Estimates, from a fitted model

Columns: ML-estimated thermal conductivity [W m⁻¹ K⁻¹]; ML-estimated bulk modulus [GPa]; ML-estimated characteristic Debye temperature [K]; ML-estimated melting point [K]
Pca2<sub>1</sub> K<sub>3</sub>YCr<sub>3</sub>O<sub>12</sub>, 1.87, 32.0, 298, 1034
Ag<sub>8</sub>SiSe<sub>6</sub>, 0.247, 48.0, 151, 1076
Mg<sub>0.12</sub>Zn<sub>0.84</sub>Be<sub>0.04</sub>Se<sub>0.97</sub>O<sub>0.03</sub>, 3.27, 65, 273, 1547
KCu<sub>4</sub>Se<sub>0.04</sub>S<sub>2.96</sub>, 2.46, 51, 245, 1089
Ga<sub>5</sub>AgS<sub>8</sub>, 1.92, 48.5, 287, 1325
Nb<sub>2</sub>PtS<sub>6</sub>, 14.2, 52, 263, 1485
CsIn2AgSe4, 0.54, 23.9, 153, 1060
LaGaPd, 8.9, 79, 202, 1336
KBaSb, 1.07, 22.5, 172, 1302
RbScV<sub>2</sub>O<sub>7</sub>, 2.18, 47.0, 362, 1457
Co<sub>3</sub>Sn<sub>2</sub>Te<sub>6</sub>, 1.53, 46.5, 203, 1012
Lu<sub>4</sub>H<sub>2</sub>O<sub>7</sub>, 2.97, 127, 357, 1883
BeGeP<sub>2</sub>, 56, 93, 554, 1633
Na<sub>2</sub>HgSiS<sub>4</sub>, 0.79, 34.6, 212, 1028
Nd2Mg2O5, 3.16, 141, 495, 2148
La<sub>0.01</sub>Sr<sub>1.99</sub>Nb<sub>2</sub>O<sub>7</sub>, 1.35, 110, 426, 1783
Eu<sub>1.4</sub>Ga<sub>0.6</sub>O<sub>3</sub>, 4.20, 133, 374, 2075
Cd<sub>6</sub>Sn<sub>3</sub>Sb<sub>2</sub>P<sub>6</sub>, 1.89, 57, 228, 927
AlSCl, 3.09, 18.6, 268, 871
ZrWO<sub>4</sub>, 5.6, 225, 515, 2154
MoGeS<sub>4</sub>, 7.6, 37.1, 284, 1200
InGeSe3, 1.47, 38.2, 188, 1024
ZnGa<sub>4</sub>S<sub>7</sub>, 2.92, 51, 314, 1434
Mn<sub>3</sub>Nb<sub>6</sub>N<sub>11</sub>, 11.1, 228, 537, 2099
NdOSbSe<sub>2</sub>, 1.47, 61, 215, 1328
ordered Rb<sub>0.5</sub>Li<sub>0.5</sub>GaSe<sub>2</sub>, 1.47, 30.2, 208, 1056
Ga<sub>0.51</sub>P<sub>1.49</sub>Se<sub>3</sub>, 1.32, 21.6, 177, 719
Te0.94V0.06O2, 1.93, 47.9, 263, 1001
MnO5, 2.99, 14.2, 230, 317
KFe(MoO<sub>4</sub>)<sub>2</sub>, 2.67, 31.0, 292, 1223
rubidium lithium telluride RbLi5Te3, 1.99, 22.0, 229, 1182
KCaF<sub>3</sub>, 4.44, 50, 419, 1409